Values estimated by a neural network:

Crystal & Symmetry & Functional & Electron work function [eV] \\
\hline
As10 K1 Sc2 Te12(001) surface & Pmm2 & ML-r2SCAN+rVV10 & 4.26 \\
Mo1 Pd1(104) surface & P4/mmm & ML-DFT (r2SCAN) & 4.61 \\
Ca1 Fe3(103) surface & P4mm & ML-DFT (r2SCAN) & 3.20 \\
Mn5 S1 Se9 Zn2(001) surface & P4$_2$/mcm & ML-DFT (r2SCAN) & 5.48 \\